Machine-learning estimates for real and hypothetical materials (not first-principles results):

crystal	space group	case	method	result
(210)-oriented VSi₃ surface	Pm3̄m, No. 221	-	ML-r2SCAN meta-GGA	r2SCAN E_ad(H₂O) -0.55 eV
(112)-oriented Fe₂ZnMn surface	Immm, No. 71	-	ML-RPBE	ΔE_NH₂* (RPBE) -0.40 eV
(011̄8)-oriented CdHo₄O₈ surface	R3̄m, No. 166	-	ML-r2SCAN meta-GGA	energy of oxygen adsorption with the regularized-restored SCAN (r²SCAN) functional 1.98 eV
(101)-oriented SrRh₄Al₃ surface	I4/mmm, No. 139	-	an ML model of the study of adsorption in HSE06+D4 (starting from r2SCAN's structures)	adsorption energy E_ads of CO calculated using HSE06 with the D4 dispersion correction -2.62 eV
Li2CdThS4	I-4	(100) surface	ML-RPBE	ΔE_O (RPBE) 0.78 eV
Sr₂YTaO₆ (strontium yttrium tantalate)	P2₁/c, No. 14	(302) facet	an ML model of the study of adsorption in HSE06 (starting from r2SCAN's structures)	E_ads(H) from HSE06 0.53 eV
(2̄21)-oriented SrCoCuWO₆ surface	P1̄, No. 2	-	ML-BEEF-vdW, on RPBE's structures	O adsorption energy (BEEF-vdW) 1.66 eV
Mn4Pt	I4/m	(130) surface	an ML model of the study of adsorption in HSE06+D4 (starting from r2SCAN's structures)	adsorption energy E_ads of H₂O calculated using HSE06 with the D4 dispersion correction -0.67 eV
(001)-oriented TaWPd₂ surface	Amm2, No. 38	-	an ML model of the study of adsorption in HSE06 (starting from r2SCAN's structures)	E_ads(O) from HSE06 -1.22 eV
(101)-oriented Zn₃Si₂ surface	Cmcm, No. 63	-	ML-r2SCAN meta-GGA	energy of hydrogen adsorption with the regularized-restored SCAN (r²SCAN) functional -0.16 eV
(110)-oriented BaAg₃Te₃ surface	Immm, No. 71	-	an ML model of the study of adsorption in HSE06 (starting from r2SCAN's structures)	ΔE_ads(CO) at the HSE06 level -0.24 eV
(101̄1)-oriented Nb₂AsSe₂ surface	P6₃/mmc, No. 194	-	ML-RPBE	ΔE_O (RPBE) -0.71 eV